## cobalt (Co) [P6$_3$/mmc], dilute Ba dopant
ML-r2SCAN meta-GGA results
solution energy relative to the elemental solute: 5.78 eV

## TaVO$_5$ [P2$_1$/c], hydrogen interstitial defect (H$_{i}$)
ML-HSE06 hybrid DFT results
remark: further charges may be stable
(+/0) charge transition level above the VBM: 3.06 eV